Estimated by a model fitted to DFT

{"compound": "C2/c PrNbO4(22-1) on Fd-3m Bi2Sn2O7(110)", "method": "estimated r²SCAN+rVV10", "work of separation (WoS) [J/m^2]": 1.06}
{"compound": "orthorhombic CoGe2 (111) deposited on SnSe (100) (Pnma)", "method": "estimated r²SCAN+rVV10", "remark": "this method failed a lab check: work of separation", "work of separation (WoS) [J/m^2]": 0.64}